Estimated by a model fitted to DFT

Compound  Method  Remark  Work of separation [J/m²]
Mg (0001) on a ζ-Fe2N-structured V2C (110) substrate  ML-r2SCAN+rVV10  this method has passed no lab check, and failed one on pairs that react  2.41
Pt (001) on a trigonal boria-structured B2O3 (01−11) substrate  ML-r2SCAN+rVV10  this method failed a lab check: a work of adhesion's change between two substrates  0.36